Estimates from a network trained on simulations for possibly hypothetical materials

When a ZnRa2Ge2OS6(001) slab [P-421m] (from the bulk band edges) is calculated with ML-r2SCAN, the ionization energy is 4.90 eV.

We ran ML-HSE06 on a Rh4Co3NaF22(110) slab [Iba2] (from the bulk band edges) and found that its ionization energy is 9.06 eV.

When the (10-2) surface of AgPO3 [P21/c] (from the bulk band edges) is calculated with ML-HSE06, the ionization energy is 7.78 eV.

When the (10-1) surface of RbPuSbO6 [P-1] (from the bulk band edges) is calculated with ML-r2SCAN, the ionization energy is 5.79 eV.

When a BeCdO2(001) slab [Pnma] (from the bulk band edges) is calculated with ML-HSE06, the ionization energy is 7.03 eV.

We ran ML-r2SCAN on a Ca2Sr2Sb2O(10-11) slab [P63/mmc] (from the bulk band edges) and found that its ionization energy is 2.71 eV.

We ran ML-r2SCAN on a W2Nd3Li3O12(20-1) slab [Cm] (from the bulk band edges) (remark: 4f levels left out) and found that its ionization energy is 6.42 eV.

When the (111) surface of K2LaAcTe4 [Amm2] (from the bulk band edges) is calculated with ML-r²SCAN+rVV10, the ionization energy is 4.69 eV.

We ran ML-r²SCAN+U on a MnKRb2F6(110) slab [I4/m] (from the bulk band edges) and found that its ionization energy is 4.75 eV.

We ran ML-r2SCAN on a GaHg2AgS4(100) slab [I-42m] (from the bulk band edges) and found that its ionization energy is 6.05 eV.

When the (10-1) surface of CaBi2SiO6 [P21] (from the bulk band edges) is calculated with ML-r2SCAN, the ionization energy is 6.07 eV.

When a bismuth orthosilicate(110) slab [I-43d] (from the bulk band edges) is calculated with ML-HSE06, the ionization energy is 7.19 eV.

We ran ML-r2SCAN on a GaAuO3(111) slab [C2/c] (from the bulk band edges) and found that its ionization energy is 7.00 eV.

When the (100) surface of Li5WO4N [Cmc21] (from the bulk band edges) is calculated with ML-HSE06, the ionization energy is 5.86 eV.

We ran ML-r2SCAN on a boron bismuthide(110) slab [F-43m] (from the bulk band edges) and found that its ionization energy is 4.26 eV.

When an ordered Hf0.75Ti0.25O2(11-2) slab [P-1] (from the bulk band edges) is calculated with ML-HSE06, the ionization energy is 8.00 eV.

When the (10-1) surface of Gd(NO3)(OH)2 [P21] (from the bulk band edges) is calculated with ML-r²SCAN+rVV10, the ionization energy is 7.38 eV.

We ran ML-r²SCAN+U on a Ni3Se2O11Te(11-1) slab [C2/m] (from the bulk band edges) and found that its ionization energy is 7.30 eV.

We ran ML-r2SCAN on the (0001) surface of LaY3Ge6O18 [P63/m] (from the bulk band edges) and found that its ionization energy is 5.52 eV.

When a ZnNi2SiS4(101) slab [I-42m] (from the bulk band edges) is calculated with ML-r²SCAN+rVV10, the ionization energy is 5.33 eV.

We ran ML-HSE06 on a C8H8Br2N2OSTe(111) slab [P-1] (from the bulk band edges) and found that its ionization energy is 5.95 eV.

We ran ML-r²SCAN+rVV10 on a GaZnAgS3(100) slab [I-42d] (from the bulk band edges) and found that its ionization energy is 6.28 eV.

When the (02-21) surface of DyHgSbO [R-3m] (from the bulk band edges) is calculated with ML-r2SCAN (remark: 4f levels left out), the ionization energy is 3.96 eV.

We ran ML-r²SCAN+rVV10 on a C5H3ClTlNS(10-1) slab [P21/c] (from the bulk band edges) and found that its ionization energy is 5.42 eV.